Machine-learning estimates, not calculations

{"compound": "monoclinic HfO2", "system": "Ni_Hf-Li_i complex", "method": "ML-estimated HSE06", "binding energy for Ni_Hf(-2) + Li_i(+1) → Ni_Hf–Li_i(-1) [eV]": 1.27}